Estimates, from a fitted model

It is well established that the ML-estimated band gap E_g of Zn$_3$Hg$_7$Se$_9$S is 0.8 electronvolts.